Machine-learning estimates, not calculations

{"compound": "InP", "space_group": "F-43m", "system": "interstitial helium diffusion, zinc-blende, charge 0", "method": "ML-predicted HSE06", "activation energy for migration [eV]": 0.81}
{"compound": "ZnS", "space_group": "F-43m", "system": "As migration by the vacancy mechanism, zinc-blende, on S's site, paired with a vacancy of S, charge -1", "method": "ML-r2SCAN", "diffusion barrier [eV]": 2.69}